Machine-learning estimates, not calculations

We ran estimated HSE06 on the nearest-neighbour configuration of Co at an interstitial site and the Be-on-Hf substitution in m-HfO2 (remark: shallow levels aren't counted) and found that its thermodynamic +3/+1 level above the valence band is 0.8 eV.

When Ga on O's site next to a vacancy of Y in cubic Y2O3 (Ia-3) is calculated with ML-HSE06 (remark: shallow levels aren't counted), the ε(0/-2) above the valence band maximum is 3.69 eV.

We ran ML-predicted HSE06 on the C_i-Ni_i pair in monoclinic ZrO2 (remark: shallow levels aren't counted) and found that its +6/+5 charge-state transition energy above the VBM is 1.66 eV.

We ran ML-estimated HSE06 on one Cl atom in an interstitial position with Ba on the Mo sublattice as its nearest neighbour in 2H-MoS2 (P63/mmc) (remark: shallow levels aren't counted) and found that its transition level above valence band (+1/0) is 0.18 eV.

We ran ML-HSE06 on the Hf_Si-Be_i pair in α-quartz SiO2 (remark: shallow levels aren't counted) and found that its transition level for +2/0 relative to the VBM is 4.78 eV.

We ran ML-estimated HSE06 on F on the O sublattice and the Ba_Al substitutional defect side by side in α-Al2O3 (remark: shallow levels aren't counted) and found that its location of ε(-2/-3) above the valence band edge is 8.09 eV.

We ran surrogate HSE06 on the As_O-V_Si complex in HfSiO4 (I41/amd) (remark: shallow levels aren't counted) and found that its transition level for +4/+3 relative to the VBM is 1.65 eV.

When substitutional Cu on the La site immediately neighbouring Mn substituting for La in rhombohedral LaAlO3 (R-3c) is calculated with ML-estimated HSE06 (remark: shallow levels aren't counted), the ε(+1/0) above the valence band maximum is 0.86 eV.

When the Pt_Si-O_i complex in zinc-blende SiGe (F-43m) (an ordered alloy) is calculated with estimated HSE06 (remark: shallow levels aren't counted), the thermodynamic 0/-1 level above the valence band is 0.57 eV.

When Ge on W's site next to interstitial C in bulk 2H-WSe2 is calculated with ML-HSE06 (remark: shallow levels aren't counted), the E(+1/0) − E_VBM is 0.05 eV.

When B at a site normally held by Al next to substitutional Sr on the Al site in wurtzite AlN is calculated with ML-predicted HSE06 (remark: shallow levels aren't counted), the transition level above valence band (+2/+1) is 0.08 eV.

We ran estimated HSE06 on a complex of a Zr_La substitution and a Cr atom at an interstitial site in hexagonal La2O3 (remark: shallow levels aren't counted) and found that its +2/+1 charge-state transition energy above the VBM is 3.53 eV.

When B on Hf's site next to F on O's site in Hf0.5Zr0.5O2 in hafnia's polar orthorhombic form, with Hf and Zr in alternate (001) planes is calculated with estimated HSE06 (remark: shallow levels aren't counted), the +2/+1 level relative to the VBM is 0.69 eV.

When the Al_Ga-Sr_Ga complex in β-Ga2O3 is calculated with ML-HSE06 (remark: shallow levels aren't counted), the ε(0/-1) referenced to the valence band edge is 0.95 eV.

We ran ML-estimated HSE on interstitial K next to interstitial vanadium (V, which isn't a vacancy) in zinc-blende CdTe (F-43m) (remark: shallow levels aren't counted) and found that its trap level E_t − E_v (3+/2+) is 0.15 eV.

When Ge replacing a Ga atom paired with a Li_i interstitial in wurtzite GaN is calculated with ML-HSE06 (remark: shallow levels aren't counted), the transition level above valence band (+2/0) is 3.19 eV.

We ran surrogate HSE06 on the first-neighbour pair formed by the Be_Ga substitutional defect and Al occupying one Ga site in crystalline InGaZnO4, with Ga and Zn ordered in rows (remark: shallow levels aren't counted) and found that its energy of the 0/-1 transition above the valence band top is 0.8 eV.

We ran ML-HSE06 on a N interstitial beside Ti on the Si site in β-Si3N4 (remark: shallow levels aren't counted) and found that its position of the -1/-2 level above the VBM is 4.06 eV.

We ran ML-estimated HSE06 on a Li atom at an interstitial site beside a Mo atom occupying a Si site in orthorhombic Si2N2O (remark: shallow levels aren't counted) and found that its +3/+2 ionization level above the VBM is 0.81 eV.

When As substituting for Si next to a Fe atom at an interstitial site in diamond cubic Si (Fd-3m) is calculated with ML-HSE06 (remark: shallow levels aren't counted), the transition level above valence band (+1/0) is 1.05 eV.

We ran surrogate HSE06 on Zn in place of one Sr atom beside Mg in place of one Sr atom in tetragonal SrTiO3 (remark: shallow levels aren't counted) and found that its transition level for +2/+1 relative to the VBM is 0.34 eV.

When I on C's site next to S on C's site in 4H-SiC (P63mc) is calculated with ML-estimated HSE06 (remark: shallow levels aren't counted), the thermodynamic +5/+3 level above the valence band is 1.18 eV.

We ran ML-HSE06 on Ag at a Ge site paired with substitutional Li on the Ge sublattice in quartz-type GeO2 (remark: shallow levels aren't counted) and found that its ε(-1/-2) − E_V is 2.68 eV.

We ran surrogate HSE06 on Li on Be's site next to a vacancy of O in wurtzite BeO (remark: shallow levels aren't counted) and found that its 0/-1 ionization level above the VBM is 5.14 eV.

When the nearest-neighbour configuration of the W_B substitutional defect and one In atom in place of a host B atom in h-BN (P63/mmc) is calculated with ML-HSE06 (remark: shallow levels aren't counted), the 0/-1 level, VBM-referenced is 4.35 eV.

When a N atom at an interstitial site beside a Mg_C substitution in diamond (C) is calculated with ML-estimated HSE06 (remark: shallow levels aren't counted), the E(+2/+1) − E_VBM is 0.49 eV.

We ran ML-estimated HSE06 on Si at a site normally held by In and substitutional Re on the In site on neighbouring sites in zinc-blende InP (F-43m) (remark: shallow levels aren't counted) and found that its thermodynamic +2/+1 level above the valence band is 0.79 eV.

We ran ML-predicted HSE06 on F substituting for O and Mg substituting for Ti side by side in anatase TiO2 (remark: shallow levels aren't counted) and found that its transition level above valence band (+1/-1) is 1.1 eV.